Estimates, from a fitted model

For each compound: ML-estimated lattice parameter a [Angstrom]; ML-estimated tensile modulus [gigapascals]; ML-estimated formation enthalpy [eV atom⁻¹]
Fe8La21Sb7N12 (Fm-3m, cubic) 7.64 100 -1.2
CuFeLuSrO5 (P4mm, tetragonal) 3.840 170 -2.5
LaSn2Os2 (I4/mmm) 4.442 130 -0.31
DyCr2Si2O (P4/mmm) 4.238 210 -1.1
Bi1.63Pb0.37Pd (I4/mmm, tetragonal) 5.057 52 -0.23
V0.75Mo0.25N1.03 (Fm-3m, cubic) 4.398 400 -1.0
HfS1.42Se0.58 (P-3m1, trigonal) 3.708 65 -1.7
Mg0.94Sr0.06O (Fm-3m, cubic) 4.407 270 -3.1
K0.2Sr0.2Be0.04Zn0.16Co0.2Ni0.2O (Fm-3m, cubic) 6.39 120 -1.9
LiCu3V4O12 (Im-3, cubic) 7.60 230 -2.0
Ga7Ni16Sc6 (Fm-3m, cubic) 7.69 160 -0.56
La2Co2S2O3 (I4/mmm) 4.015 120 -2.3
Ca5Sb4 (I4/m, tetragonal) 10.21 55 -1.1
SnFe2Zr (Fm-3m, cubic) 6.33 220 -0.32
ScReB (P63/mmc) 4.807 270 -0.60
CuCdCsF6 (Fd-3m, cubic) 9.53 50 -2.3